Surrogate-model predictions

ML-r2SCAN+rVV10 run on V(110) on C(110) (diamond structure) (remark: this method failed its lab check) finished: ideal work of separation = 7.2 J/m^2
ML-r2SCAN+rVV10 run on film of B2 PrMg (100) on rhombohedral MgB9N (0001) (remark: this method failed a lab check: work of separation) finished: ideal work of separation = 2.45 J/m^2
ML-r2SCAN+rVV10 run on Zn(0001) on YAlO3(001) (orthorhombic perovskite structure) (remark: this method failed a lab check: a work of adhesion's change between two substrates) finished: ideal work of separation = 0.72 J/m^2
ML-r2SCAN+rVV10 run on Tl (0001) deposited on rock salt-type LiF (110) (remark: this method failed a lab check: a work of adhesion's change between two substrates) finished: ideal work of separation = 0.35 J/m^2